crystal  space group  functional  estimated band gap [eV]
Zn15SrZr4Ti12O48  R3m  ML-HSE06 hybrid DFT  4.68
Sn2O2F2  C2/c, #15  ML-HSE06 hybrid DFT  3.07
Hg12CsFr3Cl28  Cmcm, #63  ML-HSE06 hybrid DFT  3.28
UCo2Sr3O9  C2/m, #12  ML-HSE06 hybrid DFT  2.32
C8H16Ag2N8Zn  P-1, #2  ML-HSE06 hybrid DFT  4.73
Ta2Co2SrBaN6  P2_1, #4  ML-HSE06 hybrid DFT  2.53
Cu2ZnZr4C2S5  R3, #146  ML-GW (G0W0 from HSE06)  0.39
Pd2TlLi3Se6  C2/m, #12  ML-HSE06 hybrid DFT  0.54
WZrMgO6  P4_2nm, #102  ML-HSE06 hybrid DFT  3.93
C15H12O4  P2_1, #4  ML-HSE06 hybrid DFT  3.60
AgCs5As2  R-3m, #166  ML-HSE06 hybrid DFT  1.23
Mo3Mg4O12  Pnma, #62  ML-HSE06 hybrid DFT  1.69
Cu6BC5N2  P3m1, #156  ML-HSE06 hybrid DFT  0.00
WNbSrO6  P2_12_12_1, #19  ML-HSE06 with spin-orbit coupling  1.03
BaAsP  P21/m  ML-HSE06 hybrid DFT  0.00
LiH2PO3Se  Cm, #8  ML-HSE06 hybrid DFT  5.13
Ti10Ca4Mg11O35  I4, #79  ML-HSE06 hybrid DFT  4.59
Al3AgAs2S2  C2, #5  ML-HSE06 hybrid DFT  2.43
PbIn4O8  C2/m, #12  ML-HSE06 hybrid DFT  2.26
CdMg2Cl6  C2/m, #12  ML-HSE06 hybrid DFT  5.65
Ti4AuS8  F-43m, #216  ML-HSE06 hybrid DFT  0.00
SnAs2  Pa-3  ML-HSE06 hybrid DFT  0.00
WK3N3  C2/m, #12  ML-HSE06 hybrid DFT  2.79
Ag3Li3P2S8  P1, #1  ML-HSE06 with spin-orbit coupling  3.30